Rough figures, taken from calculations and perturbed at random.

The table lists the approximate r²SCAN+rVV10 with HSE06 band edges Schottky barrier height for electrons for Cu(001) on Nb2O5(110) (B-type pentoxide structure) as about 1.13 eV.
[approximate r²SCAN with hybrid band edges] The electron barrier height for the a-ZrO1.45N0.36/4H-SiC heterojunction (remark: a learned potential made the glass; this method failed a lab check: barrier for electrons) is about 0.09 eV.
Evaluating the Schottky barrier height for electrons for Nb4N5 on 4H-SiC(0001) (remark: this method failed its lab check) with approximate r²SCAN with HSE06 band edges gives about 1.0 eV.
In the approximate r²SCAN+rVV10 with HSE06 band edges description of a VN (100) (Fm-3m)/Sr2Ta2O7 (010) (Cmcm) stack (remark: this method failed a lab check: a barrier's change between two metals on one substrate), the Schottky barrier height for electrons is 0.54 eV.
According to approximate r²SCAN with HSE06 band edges, the Schottky barrier height for electrons for the TaC/Ge (110) metal-semiconductor junction (remark: this method failed its lab check) equals about 0.6 eV.
Estimated electron barrier height for the a-AlO1.09N0.27/4H-SiC heterojunction (remark: a learned potential made the glass; this method failed a lab check: barrier for electrons) (approximate r²SCAN with hybrid band edges): 0.9 eV.
Property: Schottky barrier height for electrons; system: Pnma Ru2Si(001) on P21/c NdPO4(010) (remark: this method failed a lab check: a barrier's change between two metals on one substrate; 4f levels left out); approximate r²SCAN+rVV10 with HSE06 band edges value: about 2.9 eV.
Within the approximate r²SCAN with HSE06 band edges approximation, the Schottky barrier height for electrons for VNi2 on β-Ga2O3(100) (remark: this method failed its lab check) takes the value about 0.50 eV.
Within the approximate r²SCAN+rVV10 with HSE06 band edges approximation, the Schottky barrier height for electrons for a Co (110) (Fm-3m)/SiB3 (010) (Imma) stack (remark: this method failed a lab check: a barrier's change between two metals on one substrate) takes the value 0.58 eV.
Within the approximate r²SCAN+rVV10 with HSE06 band edges approximation, the Schottky barrier height for electrons for a RhSi (100) (P2_13)/Sr3SiO (010) (Pnma) stack (remark: this method failed a lab check: a barrier's change between two metals on one substrate) takes the value 0.71 eV.
Applied to a TiSb2 (101) (I4/mcm)/GaAs (110) (F-43m) stack (remark: this method failed a lab check: a barrier's change between two metals on one substrate), approximate r²SCAN+rVV10 with HSE06 band edges gives the Schottky barrier height for electrons as 0.60 eV.
We report the approximate r²SCAN with HSE06 band edges Schottky barrier height for electrons for RhO2 on c-BN(110) (remark: this method failed its lab check) as about 4.84 eV.
